Estimated by a model fitted to DFT

At the ML-HSE06 level, the nearest-neighbour configuration of the C_Ga substitutional defect and the Li_i defect in hexagonal GaN (remark: shallow levels aren't counted) shows a location of ε(+1/0) above the valence band edge of 2.9 eV.

At the estimated HSE06 level, a Cl_C substitution paired with S at a Si site in 4H-SiC (remark: shallow levels aren't counted) shows a transition level above valence band (+3/+2) of 1.64 eV.

According to ML-estimated HSE06, one C atom in an interstitial position and one Si atom in place of a host Hf atom on neighbouring sites in monoclinic HfO2 (remark: shallow levels aren't counted) has a +2/+1 thermodynamic level (from VBM) of 3.27 eV.

At the surrogate HSE06 level, N in place of one P atom paired with a Mn interstitial in cubic GaP (remark: shallow levels aren't counted) shows a transition level above valence band (+1/0) of 1.33 eV.

According to ML-HSE06, the Ni interstitial with a single Zr atom replacing In as its nearest neighbour in cubic In2O3 (remark: shallow levels aren't counted) has a transition level above valence band (+2/+1) of 1.97 eV.

At the ML-HSE06 level, the Cl_O-Li_i complex in monoclinic ZrO2 (remark: shallow levels aren't counted) shows a thermodynamic charge transition level (+2/+1) from the valence band of 4.66 eV.

At the surrogate HSE06 level, the first-neighbour pair formed by one N atom in an interstitial position and the Sn-on-Y substitution in bixbyite Y2O3 (remark: shallow levels aren't counted) shows a transition level above valence band (+2/+1) of 2.17 eV.

According to surrogate HSE06, the Li_Si-N_O complex in α-quartz SiO2 (remark: shallow levels aren't counted) has a +2/+1 level, VBM-referenced of 1.61 eV.

At the ML-predicted HSE06 level, Hf on the Al sublattice in the first coordination shell of S occupying one O site in α-Al2O3 (remark: shallow levels aren't counted) shows an energy of the -1/-2 transition above the valence band top of 7.92 eV.

According to ML-predicted HSE06, Re on In's site next to Zn on In's site in zinc-blende InP (space group F-43m) (remark: shallow levels aren't counted) has a ε(0/-1) above the valence band maximum of 1.33 eV.

According to ML-predicted HSE06, a complex of the Si_Al substitutional defect and a single Zn atom replacing Al at nearest-neighbour separation in 2H-AlN (remark: shallow levels aren't counted) has a +1/0 ionization level above the VBM of 0.41 eV.